ML-r2SCAN+rVV10 and r2SCAN predicts that Cd2GeSnAs4 [#82] has a highest shear-mode piezoelectric charge coefficient of 3.34 pC/N.